Compound & Symmetry & Functional & E_coh [eV atom⁻¹] \\
\hline
LaSbPtS4O2 & P312, #149 & ML-r²SCAN & 4.7 \\
La4Ce2C5Cl5 & Fmm2, #42 & ML-r²SCAN & 5.8 \\
YCu2Al & Fm-3m, #225 & ML-r²SCAN & 4.2 \\
Sm2Co3CuAl2 & P3m1, #156 & ML-r²SCAN & 4.4 \\
Rb3NbTe2Se2 & Pnma, #62 & ML-r2SCAN+rVV10 & 3.6 \\
Ca2LiZnN & P2_1/m, #11 & ML-r²SCAN & 2.9 \\
LuScAuTaRu4 & P6/mmm, #191 & ML-r²SCAN & 6.0 \\
C9H4Nd2O4Pb & P2_1/c, #14 & ML-r2SCAN+rVV10 & 6.1 \\
Hf3Mg2NbC2N4 & P-31m, #162 & ML-r²SCAN & 6.7 \\
Ca8Ga2Al & C2/m, #12 & ML-r²SCAN & 2.6 \\
(NO2)Zr2(AsO4)F6 & P1, #1 & ML-r²SCAN & 5.2 \\
Tl2MgSnSe4 & I-4, #82 & ML-r2SCAN+rVV10 & 3.3 \\